Estimates for ideal, clean interfaces

Task: estimate the surrogate r2SCAN+rVV10 result for the tetragonal Hf₂Ge(112)/cubic ZrRh₃(111) interface.
Answer: work of separation 4.5 J/m²

Q: What does surrogate r2SCAN+rVV10 give for the cubic tin telluride (100)/tetragonal lead chlorofluoride (001) interface?
A: The work of separation is 0.2 J/m².

Task: estimate the surrogate r2SCAN+rVV10 result for the rhombohedral barium titanate (112̄0)/tetragonal HgCdTe₂(100) [zincblende (110)] interface.
Answer: work of separation 0.4 J/m²

Task: estimate the surrogate r2SCAN+rVV10 result for the cubic silver oxide (110)/cubic boron arsenide (110) interface.
Answer: work of separation 2 J/m²

Q: What does surrogate r2SCAN+rVV10 give for the hexagonal lithium phosphide (0001)/rhombohedral antimony triiodide (0001) interface?
A: The work of separation is 0.5 J/m².

Task: estimate the surrogate r2SCAN+rVV10 result for the tetragonal tin(110)/orthorhombic dicalcium silicide (001) interface (remark: this method failed a lab check: work of separation).
Answer: work of separation 1.5 J/m²

Task: estimate the surrogate r2SCAN+rVV10 result for Fm-3m Pt(111) on I4/mmm Ca4P2O(001) (remark: this method failed a lab check: work of separation).
Answer: work of separation 2.1 J/m²

Task: estimate the surrogate r2SCAN+rVV10 result for the monoclinic Co₂Al₉(001)/fcc gold(100) interface.
Answer: work of separation 3.1 J/m²

Q: What does surrogate r2SCAN+rVV10 give for the cubic lanthanum tristannide (110)/CsCl-type HoHg(100) interface?
A: The work of separation is 2.3 J/m².

Task: estimate the surrogate r2SCAN+rVV10 result for P63/mmc CuScO2(11-20) on Cmme Pb2OClF(010).
Answer: work of separation 0.6 J/m²

Q: What does surrogate r2SCAN+rVV10 give for the rosiaite-type lead metaantimonate (112̄0)/rhombohedral lanthanum aluminate (101̄1) interface?
A: The work of separation is 2.1 J/m².

Task: estimate the surrogate r2SCAN+rVV10 result for the orthorhombic cobalt monoboride (001)/cubic V₃Sn(100) interface.
Answer: work of separation 5 J/m²

Q: What does surrogate r2SCAN+rVV10 give for the antiperovskite Sr₃BiN(110)/cubic barium fluoride (110) interface?
A: The work of separation is 0.7 J/m².

Task: estimate the surrogate r2SCAN+rVV10 result for Fd-3m YNi2(110) on Im-3m Li(100).
Answer: work of separation 1.9 J/m²

Task: estimate the surrogate r2SCAN+rVV10 result for thallium(0001)/Ta-terminated Ta₂AlC(0001) (remark: this method has passed no lab check, and failed one on pairs that react).
Answer: work of separation 2.2 J/m²

Q: What does surrogate r2SCAN+rVV10 give for Pnma Nd2S3(101) on F-43m AlAs(110)?
A: The work of separation is 0.6 J/m².

Q: What does surrogate r2SCAN+rVV10 give for cadmium(0001)/calcium stannate (001) (remark: this method failed a lab check: a work of adhesion's change between two substrates)?
A: The work of separation is 0.8 J/m².

Task: estimate the surrogate r2SCAN+rVV10 result for the hexagonal magnesium diboride (101̄1)/cubic LaPb₃(110) interface.
Answer: work of separation 1.5 J/m²

Task: estimate the surrogate r2SCAN+rVV10 result for the hexagonal hafnium(0001)/orthorhombic disilicon dinitride oxide (110) interface (remark: this method failed a lab check: work of separation).
Answer: work of separation 2.8 J/m²

Q: What does surrogate r2SCAN+rVV10 give for cerium(111)/tungsten disilicide (101) (remark: this method has passed no lab check, and failed one on pairs that react)?
A: The work of separation is 3.2 J/m².

Q: What does surrogate r2SCAN+rVV10 give for the C49 zirconium disilicide (010)/rhombohedral Ba₂BiSbO₆(112̄0) interface (remark: this method failed a lab check: work of separation)?
A: The work of separation is 2.9 J/m².

Q: What does surrogate r2SCAN+rVV10 give for the cubic TiW(110) [bcc (110)]/cubic gallium arsenide (110) interface (remark: this method failed a lab check: work of separation)?
A: The work of separation is 2.7 J/m².

Q: What does surrogate r2SCAN+rVV10 give for P213 CoSi(110) on I-42d ZnSnSb2(110) (remark: this method failed a lab check: work of separation)?
A: The work of separation is 1.5 J/m².

Task: estimate the surrogate r2SCAN+rVV10 result for the tetragonal niobium phosphide (101)/rhombohedral copper indium oxide (011̄2) interface (remark: this method failed a lab check: work of separation).
Answer: work of separation 2.4 J/m²